| Formula | Space group | System | Theory | Remark | Result |
|---|---|---|---|---|---|
| Li₅AlO₄ (pentalithium aluminate) | No. 61 | O-site N (N_O), growth conditions most conducive to defect formation | ML-r2SCAN with HSE06 band edges | further charges may be stable | formation energy ΔE_f with the Fermi level at the center of the bandgap 1.84 eV |
| MgS₀.₆₈₇₅Se₀.₁₈₇₅Te₀.₁₂₅/gallium arsenide (substrate: InP(001)) | - | - | ML-HSE06 with spin–orbit coupling | this method failed a lab check | hole barrier from the first layer into the second layer -1.63 eV |